crystal & symmetry & functional & remark & top zone-centre optical mode [cm⁻¹] \\
\hline
IrBrAl2Te4 & I-4, #82 & ML-r2SCAN+rVV10 & without LO-TO splitting & 367 \\
CsLi3P4O12·4H2O & Imm2, #44 & ML-DFT-r2SCAN & without LO-TO splitting & 3660 \\
cobalt indium gallium oxide CoIn2GaO6 & Amm2, #38 & ML-DFT-r2SCAN & without LO-TO splitting & 706 \\
LiZrSe2 & P63/mmc & ML-HSEsol & without LO-TO splitting & 333 \\
Ag3AsS4 & Pmn21, #31 & ML-HSEsol & without LO-TO splitting & 404 \\
NaEuTeW2O10 & I-4, #82 & ML-r2SCANh & without LO-TO splitting & 936 \\
CrCdMoF9 & P-1 & ML-r2SCAN+U & without LO-TO splitting & 656 \\
potassium magnesium niobium oxide K2Mg2Nb4O13 & C2/m, #12 & ML-DFT-r2SCAN & without LO-TO splitting & 922 \\
cesium aluminum sulfide CsAlS2 & Fd-3m, #227 & ML-DFT-r2SCAN & without LO-TO splitting & 520 \\
tantalum chromium carbide Ta3Cr3C & Fd-3m, #227 & ML-DFT-r2SCAN & without LO-TO splitting & 702 \\
Ba2GaTaO6 & C2/m & ML-r2SCAN+U & without LO-TO splitting & 819 \\
TlVF3 & P63mc & ML-DFT-r2SCAN & without LO-TO splitting & 479 \\
manganese gallium silicide MnGaSi & I4/mmm, #139 & ML-DFT-r2SCAN & without LO-TO splitting & 390 \\
lanthanum zinc fluoride LaZnF5 & Cm, #8 & ML-DFT-r2SCAN & without LO-TO splitting & 516 \\
NaNbO3 & I-42d & ML-r2SCANh & without LO-TO splitting & 887 \\
ordered CaTe0.75S0.25 & R-3m, #166 & ML-r2SCAN+rVV10 & without LO-TO splitting & 263 \\
O3-VNaO2 & - & ML-r2SCAN+U & without LO-TO splitting & 583 \\
BiMn3Ti4O12 & C2, #5 & ML-r2SCAN+U & without LO-TO splitting & 717 \\
Sc3H4 & Immm & ML-DFT-r2SCAN & without LO-TO splitting & 1139 \\
Mg6Zn5Al intermetallic & Cmmm, #65 & ML-DFT-r2SCAN & without LO-TO splitting & 280 \\
LaCoRhSb & F-43m & ML-DFT-r2SCAN & without LO-TO splitting & 180 \\
magnesium tin fluoride MgSnF4 & P-1, #2 & ML-DFT-r2SCAN & without LO-TO splitting & 506 \\
K4GeSe4 & P-43n, #218 & ML-r2SCAN+rVV10 & without LO-TO splitting & 266 \\
C5H7N2O3PZn & P21/c, #14 & ML-DFT-r2SCAN & without LO-TO splitting & 3418 \\